Surrogate-model predictions

- tetragonal Zr₉S₂ (001) on top of cubic OsSi (100): ML-r2SCAN+rVV10 (remark: this method failed a lab check: work of separation) work of interfacial separation 4.67 J/m²
- cubic MgTe₂ (100) on top of pyrochlore Ca₂Ta₂O₇ (100): ML-r2SCAN+rVV10 work of interfacial separation 1.05 J/m²
- rhombohedral RbHoO₂ (0001) on top of CaFe2O4-type SrY₂O₄ (100): ML-r2SCAN+rVV10 work of interfacial separation 1.01 J/m²
- TaN (10-10) (P-6m2) on top of orthorhombic Sc₂S₃ (001): ML-r2SCAN+rVV10 (remark: this method failed a lab check: work of separation) work of interfacial separation 0.55 J/m²
- orthorhombic Ca₃VN₃ (001) on top of rhombohedral RbHoO₂ (10-11): ML-r2SCAN+rVV10 work of interfacial separation 1.1 J/m²
- C2/m Ni3Sn4(20-1) on R-3m RbTmS2(0001): ML-r2SCAN+rVV10 (remark: this method failed a lab check: work of separation) work of interfacial separation 0.45 J/m²
- hexagonal MgB₂ (10-10) on top of rhombohedral InSe (0001): ML-r2SCAN+rVV10 (remark: this method failed a lab check: work of separation) work of interfacial separation 0.82 J/m²
- hexagonal Ta₄AlC₃ (0001) on top of tetragonal NbTe₄ (111): ML-r2SCAN+rVV10 work of interfacial separation 2.76 J/m²
- sulvanite-type Cu₃VSe₄ (110) on top of rhombohedral AlF₃ (10-14): ML-r2SCAN+rVV10 work of interfacial separation 0.53 J/m²
- tetragonal FePd (001) on top of orthorhombic BaPdS₂ (010): ML-r2SCAN+rVV10 (remark: this method failed a lab check: work of separation) work of interfacial separation 1.75 J/m²
- tetragonal Sn (100) on top of orthorhombic LaAsTe (001): ML-r2SCAN+rVV10 (remark: this method failed a lab check: work of separation) work of interfacial separation 0.85 J/m²
- cubic ZrRh₃ (110) on top of tetragonal SnO₂ (110): ML-r2SCAN+rVV10 (remark: this method failed a lab check: work of separation) work of interfacial separation 2.33 J/m²
- P6322 Ni3N(0001) on R-3m RbTmO2(10-14): ML-r2SCAN+rVV10 (remark: this method failed a lab check: work of separation) work of interfacial separation 1.29 J/m²
- hexagonal Ti₂AlC (0001) on top of bcc Nb (110): ML-r2SCAN+rVV10 work of interfacial separation 4.51 J/m²
- hexagonal Hf₃Al₃C₅ (0001) on top of orthorhombic LaInO₃ (100): ML-r2SCAN+rVV10 (remark: this method failed a lab check: work of separation) work of interfacial separation 3.17 J/m²
- tetragonal Ta₂B (211) on top of cubic RbH (110): ML-r2SCAN+rVV10 (remark: this method failed a lab check: work of separation) work of interfacial separation 1.03 J/m²